These calculated values have been blurred a little, so none is exact.

The approximate r2SCAN result for the E_m in the (0 0 1) plane of interstitial titanium diffusion in bulk 2H-molybdenum disulphide (P63/mmc, +2 charge state, unpaired electrons: 2) (remark: r2SCAN's barrier changed by -0.16 eV from the smaller supercell to the larger, so it may not be converged in the cell's size) is 1.17 eV.
For the E_bind for Mg_{Al}^-1 + V_{O}^+1 → (Mg_{Al}-V_{O})^0 (isolated defects minus complex) for Mg on Al's site next to a vacancy of O in alpha-Al2O3 (R-3c), the approximate PBE0 value is about 0.96 eV.
The approximate r2SCAN prediction for the E_bind for F_{O}^-1 + Ta_{Hf}^-5 → (F_{O}-Ta_{Hf})^-6 (isolated defects minus complex) of a tantalum–fluorine defect pair (Ta_{Hf}–F_{O}) in ordered Hf0.5Zr0.5O2 (Pc, chemically ordered alloy) (remark: F_O–Ta_Hf(-6) may not be converged; some electrons of F_O–Ta_Hf(-6) may be the host's own; Ta_Hf(-5) may not be converged) is about 0.25 eV.
For the (−1/+1) level relative to the valence band maximum of a hydrogen interstitial defect (H_{i}) in corundum (aluminum oxide), approximate r2SCAN yields about 4.31 eV.
Approximate HSE06 puts the E_bind for F_{O}^+1 + Ga_{Sn}^-1 → (F_{O}-Ga_{Sn})^0 (isolated defects minus complex) for a gallium–fluorine defect pair (Ga_{Sn}–F_{O}) in tetragonal stannous oxide at about 0.8 eV.
Our approximate HSE06 estimate of the E_bind for neutral defects (isolated defects minus complex) for a silicon–germanium defect pair (Si_{C}–Ge_{Si}) in 4H-silicon carbide (remark: Ge_Si–Si_C(0) can rearrange into a lower defect) is 0.19 eV.
Going by approximate r²SCAN+rVV10 with HSE06 band edges, the valence band discontinuity ΔE_v (positive if higher in Bi2Te2S) for an antimony triiodide/Bi2Te2S heterobilayer (remark: this method failed a lab check: barrier for holes) should be about 0.9 eV.
The approximate r2SCAN value of the ΔE (substituting for As in bulk In0.5Al0.5As, relative to the main interface site) for C in place of As at the interface of In0.5Al0.5As on In0.5Ga0.5As(001) (1.44×10¹⁴ per cm²) is about 0.1 eV.
